Estimated by a model fitted to DFT

[ML-estimated r2SCAN] AlN (P63mc), C interstitial carrying total charge 0, wurtzite: migration barrier = 2.07 eV
[ML-r2SCAN] Y3Al5O12 (Ia-3d), migration of interstitial Ca, garnet, charge +2: activation energy for migration = 0.91 eV
[estimated r2SCAN] GaN, As(i), q = +1, wurtzite: diffusion barrier = 0.86 eV
[ML-estimated r2SCAN] GeO2 (P42/mnm), C_O-V_O pair with charge +2, rutile: activation energy for migration = 2.4 eV
[surrogate r2SCAN] SiC, vacancy-assisted Cr on C sites (with V_C) carrying total charge 0, 3C: long-range migration barrier = 4.88 eV
[surrogate HSE06] Sc2O3, interstitial Sn atom in charge state +4, bixbyite: long-range migration barrier = 2.15 eV
[surrogate r2SCAN] HfZrO4, interstitial Cr atoms in charge state +3, ordered ferroelectric: diffusion barrier = 2.73 eV
[surrogate r2SCAN] NiSi (Pnma), Ca on the Ni site paired with a Ni vacancy, orthorhombic: rate-limiting migration barrier = 2.49 eV
[ML-r2SCAN] HfSiO4, As_int in charge state 0, zircon-type: migration energy = 0.59 eV
[surrogate r2SCAN] monoclinic ZrO2, Si(i) [0]: migration energy = 2.38 eV
[ML-predicted HSE06] HfO2, Se_O–V_O complex carrying total charge 0, polar orthorhombic: hopping barrier for long-range diffusion = 2.95 eV
[ML-r2SCAN] AlAs (F-43m), vanadium interstitial migration, zinc-blende, q = +2: migration barrier = 1.69 eV